| compound | symmetry | theory | longitudinal sound velocity [km s⁻¹] |
|---|---|---|---|
| Ti14In7Fe2Si8Au | Amm2, No. 38 | ML-r²SCAN | 5.78 |
| Pt2Ti3Mo2N4 | P-3m1 | ML-r²SCAN | 6.47 |
| Ba3Y2Sn6Pd5Pt11 | P3m1, No. 156 | ML-r²SCAN | 3.51 |
| Sc9InCu2NiAu8 | Pm-3, No. 200 | ML-r²SCAN | 4.11 |
| palladium vanadium oxide PdVO4 | I41md, No. 109 | ML-r²SCAN | 7.54 |
| Na-Pt-In-Ga compound NaPtInGa | C2/m, No. 12 | ML-r²SCAN | 3.33 |
| calcium iridium silicide CaIr2Si | Immm, No. 71 | ML-r²SCAN | 4.77 |
| SnAs15 | P-1 | ML-r²SCAN+rVV10 | 3.00 |
| ScSbS3 | C2/m, No. 12 | ML-r²SCAN+rVV10 | 4.05 |
| Sb2TiSe4 | C2/m, No. 12 | ML-r²SCAN | 2.94 |
| sodium strontium chromium fluoride NaSr2CrF8 | P21/c, No. 14 | ML-r²SCAN+U | 4.82 |
| Zr3RhSi2 | Pmc21 | ML-r²SCAN | 6.04 |
| Mg3Ta9Mn16Ge8 | P3m1 | ML-r²SCAN | 5.01 |
| CuYIrS4 | Imma | ML-r²SCAN | 4.94 |
| Nb2CoZn | P4/mmm | ML-r²SCAN | 5.34 |
| thorium nickel palladium oxide Th9Ni4Pd2O24 | C2/c, No. 15 | ML-r²SCAN+U | 5.29 |